Estimates, from a fitted model

# ML-estimated band-gap energy [eV]; ML-estimated bulk modulus B [GPa]; ML-estimated elastic modulus E [GPa]; ML-estimated melting point [K]
SrSiH2O4 (Fdd2): 7.09 68 90 1206
Na4Sn3Se14: 1.83 23 27.5 738
MgFe0.7Zn1.3Te3 (Cc): 1.52 41 46.8 1197
Hf0.96Co0.04S2: 1.99 39 66 1792
Mg3Na2Se4O12: 5.45 50 79 1003
HfPN3: 3.40 210 294 2075
GaAlB2O6: 6.83 200 309 1508
HfSiTe4 (Cmc21): 0.81 28 45.4 1241
RbAuI3.84N0.16O12: 2.60 29 35.9 639
S1.6SnSe0.4: 1.91 32 52 971
KMgN: 1.84 55 81 1217
DyPr0.15Cr0.85O3: 3.24 200 253 2591
Sb3I0.95Cl0.05O4: 2.58 30 44.1 945
RuV3Sr4O12F: 1.48 90 96 1622
In4Ba3Te3O15: 3.51 66 84 1392
PtS0.95O0.05 (P42/mmc): 1.02 140 93 1524